Learned estimates of DFT results for materials that may not exist.

We ran ML-hybrid DFT (HSE06) on Rb₂HgH₄ (Cmc2₁) and found that its high-frequency dielectric constant ε∞ is 2.96.

When Sr2SiTe2S2 (P21/m) is calculated with ML-r2SCAN and r2SCAN+rVV10, the high-frequency dielectric constant ε∞ is 5.83.

When La on Ca's site in Ca2BrCl3 (R-3m) is calculated with ML-hybrid DFT (HSE06) (remark: further charges may be stable), the trap level Et − Ev (0/1+) is 5.18 eV.

We ran ML-DFT (r2SCAN) on KLiHgS₂(112) surface (I4̄m2) (from the bulk band edges) and found that its ionization energy is 5.09 eV.

When Ba₃W₂O₉ (112̄0) contacted by Au (111) is calculated with ML-r2SCAN+rVV10 with HSE06 band edges (remark: this method failed a lab check), the barrier height ΦBn is 3.23 eV.

We ran ML-DFT (r2SCAN) on LaY₂Ni₄Al₂ (C2/m) and found that its incompressibility is 91 GPa.

When amorphous In₉Ge₈Si₈Se₇₅ (at.%) is calculated with ML-DFT (r2SCAN) (remark: a learned potential made the glass), the DC dielectric constant is 9.5.

We ran ML-r2SCAN+rVV10 on a film of BaSnF₆ (011̄2) on SnO₂ (110) (remark: this method failed a lab check) and found that its separation work is 1.10 J/m2.

We ran ML-r2SCAN+rVV10 on AgAl₂PS₂(001) surface (I4̄m2) and found that its ionization energy is 5.11 eV.

We ran ML-DFT (r2SCAN) on MoIr₂S₄ (Fd3̄m) and found that its G-modulus is 58 GPa.

We ran ML-r2SCAN+rVV10 on CsSnH (P2₁/m) and found that its effective mass of holes is 0.71 m0.

When a neutral La vacancy in LaNiGe (Pnma) (La-rich) is calculated with ML-DFT (r2SCAN), the formation energy is 3.18 eV.